ML estimates (not first-principles results)

ML-r2SCAN meta-GGA gives SrGe(NbO4)2 (C2/c, monoclinic) an electron effective mass of 3.2 mₑ.

ML-r2SCAN+rVV10 with HSE06 band edges gives tetragonal ZrO2(001) with a monoclinic HfTe3(001) overlayer (remark: this method failed a lab check) an n-type SBH of 2.13 eV.